Approximate values from a learned model for possibly hypothetical materials (not calculations).

When a cubic lead telluride (110)/trigonal GST(0001) junction is calculated with ML-r2SCAN+rVV10 with HSE06 band edges, the valence offset (film less substrate) is -0.11 eV. When CsRbTe (space group P-62m) is calculated with ML-r2SCAN+rVV10, the hole mass is 1.85 m_e. We ran an ML model of the study of a defect (r2SCAN, against HSE06's band edges, with one trapped carrier's self-interaction removed) on fluorine at the oxygen position in ordered Hf0.6Ti0.4O2 (space group C2/c) (remark: further charges may be stable) and found that its defect's formation energy in mid-gap, under the growth that favours it is -1.27 eV. When CoO5S2 (space group C2/c) is calculated with ML-HSE06, the estimated band gap is 3.91 eV. When monolayer α-In2Se3 (tetrahedral In down) on Co(0001) is calculated with ML-r2SCAN+rVV10, the unrelaxed work of separation is 2.00 J/m². When K5As4C (space group Immm) is calculated with ML-r2SCAN, the resistivity at 300 K is 74 μΩ cm. When non-crystalline (ZrO2)0.533(BaO)0.356(La2O3)0.094(B2O3)0.017 is calculated with ML-r2SCAN+rVV10 (remark: a learned potential made the glass), the density is 5.39 g/cm³. When BaCd2MoO6 (space group R-3) is calculated with ML-r2SCAN, the mean electron effective mass is 1.11 electron masses. We ran ML-r2SCAN+rVV10 on the (10-13) surface plane of ClSbSe (space group P3m1) and found that its surface energy is 0.27 J/m². We ran ML-r2SCAN+rVV10 on non-crystalline (In2O3)0.483(Ga2O3)0.241(MgO)0.276 (remark: a learned potential made the glass) and found that its formation energy is -1.99 eV/atom. When rubidium niobate (space group R-3) is calculated with ML-r2SCAN+rVV10, the hole mass is 4.6 m_e. We ran ML-r2SCAN on MgNb3Tc2Ti3 (space group P21/c) and found that its plasma frequency is 2.74 eV. We ran ML-r2SCAN on amorphous SiO2/HfO2 with an oxide layer of 50% Ag and 50% Sr (remark: a learned potential made the glass; this method failed a lab check; the HfO2 is largely crystalline) and found that its threshold shift is -1.169 V. We ran ML-r2SCAN on TmCo4B (space group P6/mmm) and found that its resistivity at 300 K is 32.6 μΩ cm. When KBaBiWO6 (space group P21/m) (at 300 K) is calculated with ML-r2SCAN+rVV10, the isotopically pure lattice thermal conductivity is 1.18 W/(m K). We ran ML-r2SCAN+rVV10 on tetragonal tantalum phosphide (001)/monoclinic bismuth vanadate (110), lattice match 4 (remark: this method failed a lab check) and found that its work of separation is 3.00 J/m². We ran ML-r2SCAN+rVV10 with HSE06 band edges on P63/mmc Ta2GaC(0001) on Immm Li2PdO2(001) (remark: this method failed a lab check) and found that its electron barrier is 1.18 eV. We ran ML-r2SCAN on Bi3Cu6O21PdV4 (space group P212121) and found that its mean electron effective mass is 8.4 electron masses. We ran an ML model of a dielectric-dependent hybrid + SOC on the junction between sodium tantalate and Y0.5La0.5ScO3 grown on SrTiO3(001) (remark: this method failed a lab check) and found that its hole barrier from the first layer into the second is -0.34 eV. When crystalline indium nitride on a-HfO2 is calculated with ML-r2SCAN (remark: a learned potential made the glass), the unrelaxed work of separation is 1.81 J/m². When Rh2P on InP(001) is calculated with ML-r2SCAN with HSE06 band edges (remark: this method failed a lab check), the electron barrier is 0.37 eV. We ran ML-r2SCAN+rVV10 on rhombohedral diyttrium carbide (0001)/rhombohedral Ba3As2O8(0001) (remark: this method failed a lab check) and found that its work of separation is 0.74 J/m². We ran ML-r2SCAN on Rb3KOs2O8 (space group P-3m1) and found that its hole mass is 20.2 m_e. When Au3RhSb8 (space group P2/m) is calculated with ML-r2SCAN, the resistivity at 300 K is 24.8 μΩ cm.